Rough figures, taken from calculations and perturbed at random

* wurtzite GaN (P63mc), single N interstitial immediately neighbouring P on the N sublattice: approximate HSE06 (remark: P_N–N_i(+5) has rearranged away from the named sites; P_N–N_i(+5) may not be converged; P_N–N_i(+3) has rearranged away from the named sites; the host may rearrange around P_N–N_i(+5)) energy of the +5/+3 transition above the valence band top 0.21 eV
* monoclinic HfO2, Cu atom at an interstitial site beside S at an O site: approximate HSE06 (remark: S_O–Cu_i(+6) may not be converged; a level of S_O–Cu_i may be missing) position of the +6/+4 level above the VBM 0.73 eV
* monoclinic ZrO2, Cl on O's site next to La on Zr's site: approximate HSE06 position of the +4/+2 level above the VBM 0.6 eV
* hexagonal La2O3, Al in place of one La atom next to N in place of one O atom: approximate HSE06 transition level above valence band (+2/-1) 2.49 eV
* HfZrO4 (Pc), F on O's site next to a vacancy of Hf, an ordered alloy: approximate HSE06 (remark: F_O–v_Hf(+1) can rearrange into a lower defect; the host may rearrange around F_O–v_Hf(+1); the host may rearrange around F_O–v_Hf(0); F_O–v_Hf can rearrange into a lower defect) +1/0 ionization level above the VBM 0.57 eV
* rock-salt MgO, B_Mg substitution: approximate HSE06 location of ε(0/-1) above the valence band edge 6.34 eV
* diamond cubic Si (Fd-3m), 1NN complex of N on the Si sublattice with Pt at a site normally held by Si: approximate HSE06 (remark: N_Si–Pt_Si(-1) has rearranged away from the named sites) transition level above valence band (+1/-1) 0.13 eV
* α-quartz SiO2, arsenic at a silicon site next to a vacant silicon site: approximate HSE06 (remark: As_Si–v_Si(-1) has rearranged away from the named sites; the host may rearrange around As_Si–v_Si(-1); As_Si–v_Si(-3) may not be converged) energy of the -1/-3 transition above the valence band top 5.05 eV